Machine-learning estimates for known or invented materials.

Sb4IrPd6 (R-3c) was studied in ML-r2SCAN+rVV10, where its hyperbolic spectral bandwidth Δ(ħω) equals 0.00 eV. Within ML-r2SCAN+rVV10, La6Sc4AgGe2N3 (Cmmm) is found to have a hyperbolic spectral bandwidth Δ(ħω) of 0.00 eV. Within ML-r²SCAN, Ca26In11As35W7Au (P1) is found to have a hyperbolic spectral bandwidth Δ(ħω) of 0.00 eV. Mn2Pd5Ga (Pbam) was studied in ML-r²SCAN, where its hyperbolic spectral bandwidth Δ(ħω) equals 0.00 eV. MgPt7Ga2P2 (I4/mmm) was studied in ML-r²SCAN, where its hyperbolic spectral bandwidth Δ(ħω) equals 0.00 eV. Ta2WFe5B2 (P4/mbm) was studied in ML-r²SCAN, where its hyperbolic spectral bandwidth Δ(ħω) equals 0.01 eV. Mg5AuIn2 (Pbam) was studied in ML-r²SCAN, where its hyperbolic spectral bandwidth Δ(ħω) equals 0.00 eV. Within ML-r²SCAN, Y5Zn17Ga2Pd (P-3m1) is found to have a hyperbolic spectral bandwidth Δ(ħω) of 0.00 eV. Within ML-r²SCAN, PuMgSnRh4 (P3) is found to have a hyperbolic spectral bandwidth Δ(ħω) of 0.00 eV. Within ML-r²SCAN, SrIrPdGa2 (P-62m) is found to have a hyperbolic spectral bandwidth Δ(ħω) of 0.00 eV. Within ML-r²SCAN, Sc2Ru5InSi2 (P4/mbm) is found to have a hyperbolic spectral bandwidth Δ(ħω) of 0.00 eV. Within ML-r²SCAN, Ca2TaPd9 (P4/mmm) is found to have a hyperbolic spectral bandwidth Δ(ħω) of 0.00 eV. Within ML-r²SCAN, SrAgGa6 (P4/mmm) is found to have a hyperbolic spectral bandwidth Δ(ħω) of 0.00 eV. Within ML-r²SCAN, Mg2Zn9Ga (P4/mmm) is found to have a hyperbolic spectral bandwidth Δ(ħω) of 0.00 eV. ordered YCu2In0.5Al0.5 (P-3m1) was studied in ML-r²SCAN, where its hyperbolic spectral bandwidth Δ(ħω) equals 0.00 eV. Within ML-r²SCAN, ordered BaPd2Sb1.5P0.5 (P-4m2) is found to have a hyperbolic spectral bandwidth Δ(ħω) of 0.00 eV.